Machine-learning estimates, not calculations

C replacing S complexed with W replacing Zn in zinc-blende ZnS was studied in ML-estimated hybrid DFT (HSE06), where its binding energy (energy released on pairing) for (C_S–W_Zn)[0] from C_S[1-] + W_Zn[1+] equals 2.64 eV.

W interstitial migration in 3C-SiC (q = +4) was studied in ML-estimated DFT (r2SCAN), where its migration barrier equals 2.49 eV.

Ga replacing Hf complexed with Sn replacing Hf in HfSiO4 [I41/amd, no. 141] was studied in estimated hybrid DFT (HSE06), where its binding energy (energy released on pairing) for (Ga_Hf–Sn_Hf)[1+] from Ga_Hf[1+] + Sn_Hf[0] equals 0.07 eV.

Al replacing Ti complexed with La replacing Ti in anatase TiO2 was studied in ML-predicted hybrid DFT (HSE06) (remark: shallow levels aren't counted), where its (1+/0) CTL above the VBM equals 0.79 eV.

A substitutional Al atom complexed with a substitutional Pd atom in Si-I was studied in estimated hybrid DFT (HSE06), where its binding energy (energy released on pairing) for (Al_Si–Pd_Si)[1-] from Al_Si[1-] + Pd_Si[0] equals 0.58 eV.

N migration by the vacancy mechanism in HfO2 [P21/c] (monoclinic, on O's site, paired with a vacancy of O, charge -1) was studied in ML-hybrid DFT (HSE06), where its migration barrier equals 3.36 eV.

F on O's site next to Lu on Al's site in alpha-Al2O3 [R-3c] was studied in estimated hybrid DFT (HSE06) (remark: shallow levels aren't counted), where its (1+/1-) CTL above the VBM equals 6.99 eV.

As replacing S complexed with Ge replacing Mo in molybdenite (MoS2) [P63/mmc, no. 194] was studied in estimated hybrid DFT (HSE06) (remark: shallow levels aren't counted), where its (1-/2-) CTL above the VBM equals 1.07 eV.

Within estimated hybrid DFT (HSE06), Y on Ge's site next to interstitial Fe in alpha-quartz GeO2 [P3121] is found to have a binding energy (energy released on pairing) for Fermi energy at mid-gap of 1.56 eV.

Within ML-estimated hybrid DFT (HSE06), Hf replacing Al complexed with Nb replacing Al in wurtzite AlN [P63mc, no. 186] (remark: shallow levels aren't counted) is found to have a (2+/1+) CTL above the VBM of 3.08 eV.

Within ML-predicted hybrid DFT (HSE06), a substitutional Sn atom complexed with an interstitial N atom in diamond-cubic Ge [Fd-3m, no. 227] is found to have a binding energy (energy released on pairing) for Fermi energy at the conduction band edge of 0.08 eV.

Mo on Sn's site next to a vacancy of Sn in rutile SnO2 [P42/mnm] was studied in estimated hybrid DFT (HSE06), where its binding energy (energy released on pairing) for Fermi energy at the valence band edge equals 1.38 eV.